ML estimates for known or invented materials

Calculations on monoclinic Bi$_9$Zr$_5$ThLa$_2$Ca$_{10}$ (space group C2/m) with ML-r2SCAN yield an unscreened Drude ħω_p of 1.75 eV.
With ML-r2SCAN, we obtain for orthorhombic Cu$_5$Ca$_2$Si$_3$ (space group Ibam) an unscreened Drude ħω_p of 3.93 eV.
Calculations on Si3Zn (space group Cmmm) with ML-r2SCAN yield an unscreened Drude ħω_p of 2.65 eV.
With ML-r2SCAN, we obtain for Ca11Ga4Ag3 (space group Pm-3m) an unscreened Drude ħω_p of 1.84 eV.
Calculations on Mg3Si2Ir2Pd (space group I-4m2) with ML-r2SCAN yield an unscreened Drude ħω_p of 4.28 eV.
Calculations on tetragonal Ga$_4$CoPd$_3$Ba$_2$ (space group P4mm) with ML-r2SCAN yield an unscreened Drude ħω_p of 3.52 eV.
With ML-r2SCAN, we obtain for tetragonal SnCuHf$_2$ (space group P4/mmm) an unscreened Drude ħω_p of 4.02 eV.
With ML-r2SCAN, we obtain for orthorhombic Ti$_4$Co$_3$SiNiOs$_9$ (space group Pnma) an unscreened Drude ħω_p of 2.74 eV.
Calculations on orthorhombic Ga$_5$Co$_6$Ti (space group Cmmm) with ML-r2SCAN yield an unscreened Drude ħω_p of 3.76 eV.
Calculations on tetragonal ZnPt$_6$Cr (space group P4/mmm) with ML-r2SCAN yield an unscreened Drude ħω_p of 4.63 eV.
Calculations on orthorhombic Pd$_2$Ca$_2$Sr$_{12}$Ba (space group Immm) with ML-r2SCAN yield an unscreened Drude ħω_p of 1.90 eV.
With ML-r2SCAN, we obtain for tetragonal Rh$_4$MnLa$_2$Sb$_3$ (space group P$\bar{4}$m2) an unscreened Drude ħω_p of 2.22 eV.
With ML-r2SCAN, we obtain for tetragonal ZrAg$_{14}$Mg (space group P4/mmm) an unscreened Drude ħω_p of 4.79 eV.
With ML-r2SCAN, we obtain for orthorhombic GaIr$_6$Ti$_5$ (space group Immm) an unscreened Drude ħω_p of 3.61 eV.
Calculations on trigonal Zn$_3$Ni$_2$ (space group P$\bar{3}$m1) with ML-r2SCAN yield an unscreened Drude ħω_p of 5.90 eV.
With ML-r2SCAN, we obtain for cubic PtRh$_6$Mn (space group Fm$\bar{3}$m) an unscreened Drude ħω_p of 6.63 eV.